The numbers that follow are not calculations or measurements: all are machine-learned estimates of what the specified method would give. Some random noise has been added.

As for the ruthenium interstitial paired with the zirconium interstitial (Ruᵢ–Zrᵢ) in anatase (TiO₂), the pair binding energy for neutral defects (energy released on pairing) with ML-predicted hybrid DFT (HSE06) comes out at about 0.8 eV.
As for substitutional phosphorus at an interface site in the ScZn$_{12}$ (relaxed from COD 1527690)/Si(111) stack (remark: an idealized interface), the segregation energy (best interface site versus semiconductor bulk, negative values favour pile-up) with ML-predicted DFT (r2SCAN) comes out at -0.6 eV.
As for Al(001) on VN(001) with 4.0 atoms/nm² of oxygen trapped beneath the film (remark: not checked against measurements), the film-substrate work of separation (including relaxation, with the impurity remaining on the surface where it is more stable) with ML-predicted DFT (r2SCAN) comes out at 1.1 J m-2.
Density functional theory with ML-predicted DFT (r2SCAN) puts the work of separation (relaxed separated slabs minus the joined interface, per unit area, with the impurity on its preferred side) for CoSi$_2$(111) coated with NiAl(110), with a sheet density of 1.0e15 sulfur atoms per cm² at the boundary (remark: not checked against measurements) at about 0.76 J m-2.
[ML-predicted DFT (r2SCAN)] The minimum segregation energy (interface minus semiconductor interior, at the most favourable site) for the PtIn$_2$/Si(100) heterointerface hosting the Ge_Si substitutional defect (remark: an idealized interface) is 0.0 eV.
The ML-predicted hybrid DFT (HSE06) number for the overall binding energy of the vacancy-centred SMg2V cluster in silicon-I (remark: all defects neutral) is 6.7 eV.
Here the work of separation for ZrC(110) coated with W(110), with nitrogen at a coverage of 1/4 ML at the boundary (remark: not checked against measurements) is given by ML-predicted DFT (r2SCAN) as about 4.04 J m-2.
